Estimates from a network trained on simulations

At the ML-DFT-r2SCAN level, hexagonal Ca₂Si₂Pt₂Au [P6̄] shows an intraband plasma frequency of 4.20 eV.
At the ML-DFT-r2SCAN level, monoclinic NbZr₃N [C2/m] shows an intraband plasma frequency of 2.78 eV.
At the ML-DFT-r2SCAN level, Sc3ZrAl8 [C2] shows an intraband plasma frequency of 3.27 eV.
At the ML-DFT-r2SCAN level, cubic Er₅Al₂₄ [I4̄3m] shows an intraband plasma frequency of 3.37 eV.
According to ML-DFT-r2SCAN, tetragonal Ba₆CuAsPPd₂ [I4/mmm] has an intraband plasma frequency of 1.81 eV.
According to ML-DFT-r2SCAN, tetragonal BaIn₄Ga₃ [P4/mmm] has an intraband plasma frequency of 4.72 eV.
At the ML-r2SCAN, from the Fermi surface level, Ti2CrB2 [P4/mbm] shows an average Drude plasma frequency of 3.32 eV.
According to ML-DFT-r2SCAN, tetragonal Y₅Ni₂Ge [I4/mcm] has an intraband plasma frequency of 2.06 eV.
According to ML-DFT-r2SCAN, orthorhombic Ba₂Mn₅Cu₅Ge₆ [Cmce] has an intraband plasma frequency of 1.79 eV.
At the ML-DFT-r2SCAN level, monoclinic Sr₃InGa₃ [C2/m] shows an intraband plasma frequency of 2.45 eV.
At the ML-DFT-r2SCAN level, tetragonal LaScZn [P4/nmm] shows an intraband plasma frequency of 2.50 eV.
At the ML-DFT-r2SCAN level, tetragonal TaNb₄B₄ [I4/m] shows an intraband plasma frequency of 4.40 eV.
At the ML-DFT-r2SCAN level, hexagonal HfCoS [P6̄2m] shows an intraband plasma frequency of 2.15 eV.
According to ML-DFT-r2SCAN, Y2Zn2Au3 [Cmcm] has an intraband plasma frequency of 3.79 eV.
At the ML-DFT-r2SCAN level, IrSc2Se4 [Fd-3m] shows an intraband plasma frequency of 2.27 eV.
According to ML-DFT-r2SCAN, tetragonal Ni₂Si [I4/mmm] has an intraband plasma frequency of 6.65 eV.
At the ML-DFT-r2SCAN level, tetragonal Ta₅Ni₄Pt [P4/mmm] shows an intraband plasma frequency of 5.46 eV.
At the ML-DFT-r2SCAN level, LaMg6Rh2 [P4/mmm] shows an intraband plasma frequency of 4.75 eV.
At the ML-DFT-r2SCAN level, tetragonal Sc₂PtAu₃ [P4mm] shows an intraband plasma frequency of 4.36 eV.
According to ML-DFT-r2SCAN, Cu2Au4Tl [P1] has an intraband plasma frequency of 5.23 eV.
At the ML-DFT-r2SCAN level, Y6Mg23Te [Fm-3m] shows an intraband plasma frequency of 2.25 eV.
According to ML-DFT-r2SCAN, Mn3Ga4Co6Si7 [P4/mmm] has an intraband plasma frequency of 2.90 eV.
According to ML-DFT-r2SCAN, orthorhombic VTiS [Pmmn] has an intraband plasma frequency of 3.08 eV.
At the ML-DFT-r2SCAN level, Mo2FeIr8 [C2/m] shows an intraband plasma frequency of 3.30 eV.
At the ML-r2SCAN+rVV10 level, orthorhombic BaSr₃Ca₂Bi₉ [Fdd2] shows an intraband plasma frequency of 2.46 eV.
At the ML-DFT-r2SCAN level, ScCo2PdC [Cmcm] shows an intraband plasma frequency of 2.74 eV.
At the ML-DFT-r2SCAN level, tetragonal SrNb₂P [I4̄m2] shows an intraband plasma frequency of 3.12 eV.
At the ML-DFT-r2SCAN level, orthorhombic In₂Fe₃NiPt₁₈ [Cmm2] shows an intraband plasma frequency of 3.56 eV.
At the ML-DFT-r2SCAN level, Al7V12Zn5Ge2N6 [R3m] shows an intraband plasma frequency of 1.98 eV.
According to ML-DFT-r2SCAN, Y12InAl7 [I4/mcm] has an intraband plasma frequency of 1.39 eV.
At the ML-DFT-r2SCAN level, monoclinic Th₅NiBi₃ [P2₁/m] shows an intraband plasma frequency of 2.22 eV.
At the ML-r2SCAN+D4, from the Fermi surface level, trigonal Sb₂S [P3̄m1] shows an average Drude plasma frequency of 2.62 eV.